Output of a DFT surrogate for materials that may not exist

Calculations on Li in Al at 900 K with ML-r²SCAN yield a Gibbs free energy of grain boundary segregation of -0.20 eV.

With ML-r2SCAN+rVV10, we obtain for AlSbO3 in P6_322 a hole effective mass mh* of 0.98 m_0.

With ML-HSE, we obtain for the (011) surface of YZnAsO in P2_1/m (from the bulk band edges) an ionization potential (IP) of 4.08 eV.

With ML-r²SCAN, we obtain for VCoSi on Ga2AsP(110) an interfacial energy per unit area (γ_int) of 1.72 J m⁻².

With ML-r²SCAN, we obtain for CsAlF4 in P-62m an estimated band gap of 7.71 eV.

Calculations on a neutral Ga vacancy in Ce3DyGa4 in Pmn21 (Ga-rich) with ML-r²SCAN yield an E_f of 1.82 eV.

With ML-r2SCAN+U+rVV10, we obtain for the (103) surface of MgFe2(CO3)4 in P-1 an ionization potential (IP) of 7.30 eV.

Calculations on S-Ga-Se-Ge glass (28 at.% Ga, 25 at.% Se and 11 at.% Ge, balance S) with an ML model of a learned potential yield a density (d) of 3.79 g/cc.

Calculations on Rb2Rh3O4 in Fmmm with ML-r²SCAN yield a formation energy from the elements of -1.00 eV/atom.

Calculations on Al diffusion via vacancies in MgAlIrS4 in Imma (ion charge: 2, path: the easiest) with ML-HSE06 on a learned potential's paths yield a diffusion barrier of 1.13 eV.

Calculations on the (101) surface of Ca2Ir2Al in Immm with an ML model of the study of adsorption in HSE06+D4 (starting from r2SCAN+rVV10's structures) yield a HSE06-D4 adsorption energy of CO of -2.55 eV.

With ML-HSE06, on the structure from r2SCAN, we obtain for Gd2LaNbO7 in P-1 an electronic part of the relative permittivity (εel) of 4.39.

With ML-r²SCAN, we obtain for the (110) surface of ordered Mg0.25Cd0.75O in Pmn2_1 a surface energy of 1.04 J m⁻².

Calculations on Ba2RaSn3Ge6Se12 in R-3 with ML-r2SCAN+rVV10 yield a formation energy from the elements of -0.83 eV/atom.

With ML-r2SCAN+U, we obtain for MnFe2Ge5O12 in P2/c a bulk modulus K of 122 GPa.

Calculations on Mg2InPTe2 in P3m1 (temperature: 300) with ML-r2SCAN+rVV10 yield an isotope-pure κph at T = 300 K, averaged over directions (BTE, r2SCAN) of 10.9 W m-1 K-1.